Within ML-r²SCAN, YBiCu2O2S2 (P4mm, No. 99) is found to have a maximum harvesting FOM (e_31,f)²/(ε_0ε_r) of 3.10 GPa.

KZn2(BO3)F2 (R32, No. 155) was studied in ML-r²SCAN, where its maximum harvesting FOM (e_31,f)²/(ε_0ε_r) equals 0.81 GPa.